Estimated by a model fitted to DFT

Calculations on the (V$_{\mathrm{O}}$–N$_{\mathrm{O}}$) defect complex in ferroelectric orthorhombic hafnium(IV) oxide with estimated DFT-HSE06 yield a binding energy (positive if they attract) (between neutral defects) of 2.37 eV.